glassy lanthanum hafnium magnesium oxide (La₀.₈₆Hf₀.₀₈Mg₀.₀₆O₁.₅₁)
functional: ML-r2SCAN+rVV10
remark: a learned potential made the glass
ΔEf: -3.64 eV atom⁻¹

glassy Ni-Zr-N (27 at.% Zr and 15 at.% N, balance Ni)
functional: ML-r2SCAN meta-GGA
remark: a learned potential made the glass
mass density ρm: 7.78 g cm⁻³

R3̄c indium fluoride (011̄2) deposited on Pnma strontium hafnate (001)
functional: ML-r2SCAN+rVV10 with HSE06 band edges
hole barrier from InF₃ into SrHfO₃: -3.12 eV

YSbSe₃ (R3̄m, No. 166)
functional: ML-HSE06 hybrid DFT
estimated Eg: 1.19 eV

Hf2ZrPt4Sn4 (I-42m), at 300 K
functional: ML-r2SCAN meta-GGA
lattice thermal conductivity κ_pure of isotopically pure material: 9.4 W m⁻¹ K⁻¹

glassy As-S-Se (27 at.% S and 17 at.% Se, balance As)
functional: ML-r2SCAN+D3
remark: a learned potential made the glass
formation energy E_f: 0.00 eV atom⁻¹

Ca₄Si₃SnTe₁₂ (C222, No. 21)
functional: ML-r2SCAN+rVV10
conduction-band effective mass: 0.42 m_0

MnNiH (Pnma, No. 62)
functional: ML-r2SCAN meta-GGA
remark: without LO-TO splitting
ω_max(Γ): 1256 cm^-1

Li2ScIO6 (R3), N on O's site
functional: ML-r2SCAN with HSE06 band edges
remark: further charges may be stable
donor level (+1/0) above Ev: 1.64 eV

Ba₂Mg₅Zn₅ (Pmmm, No. 47)
functional: ML-r2SCAN meta-GGA
plasma frequency: 4.45 eV

zinc sulfide (110) with an YZn₁₂ overlayer
functional: ML-r2SCAN meta-GGA
interfacial energy γ: 0.62 J m⁻²

Ag2CdSiS4 (Pna21)
functional: ML-r2SCAN meta-GGA
elastic shear modulus: 15.7 GPa

boron phosphide (110) with a PdPb₂ overlayer
functional: ML-r2SCAN meta-GGA
interfacial energy γ: 1.61 J m⁻²

SrAsO₃ (P1, No. 1)
functional: ML-DD-r2SCANH
estimated Eg: 6.62 eV

amorphous As9Si5Se47Te39
functional: ML-HSE06 hybrid DFT
remark: a learned potential made the glass
estimated bandgap without tail states: 1.60 eV

Sr₂ScGaO₅ (Ima2, No. 46), Sc(Ga)
functional: ML-r2SCAN with HSE06 band edges
remark: further charges may be stable
donor level (+1/0) above Ev: 0.39 eV

amorphous Mg56Si33Al11 oxide
functional: ML-r2SCAN meta-GGA
remark: a learned potential made the glass
estimated Eg (with band tails): 4.10 eV

cadmium (0001)/1L-Bi₂Te₃ junction
functional: ML-r2SCAN+rVV10 with HSE06 band edges
remark: this method failed a lab check
n-type Schottky barrier height: -0.80 eV

Sr₂BiScO₆ (Fm3̄m, No. 225), Va(O) migration, ion charge: 1, path: the easiest
functional: ML-HSE06 on a learned potential's paths
activation energy for migration: 0.63 eV

(110)-oriented TiMoBi surface (Cmcm, No. 63)
functional: ML-r2SCAN meta-GGA
WF: 4.27 eV

barium nickelate (P6₃/mmc, No. 194), Dy(Ba)
functional: ML-r2SCAN with HSE06 band edges
remark: further charges may be stable; 4f levels left out
donor level (+1/0) above Ev: 2.28 eV

RbH (Fm-3m), Sr on Rb's site
functional: ML-r2SCAN+rVV10 with HSE06 band edges
remark: further charges may be stable
donor level (+1/0) above Ev: 3.83 eV

Y₃TiO₆ (Ibca, No. 73)
functional: ML-r2SCAN meta-GGA
bulk elastic modulus: 155 GPa

(101)-oriented K₃MgICl₄ surface (Cc, No. 9)
functional: ML-r2SCAN meta-GGA
surface energy: 0.18 J m⁻²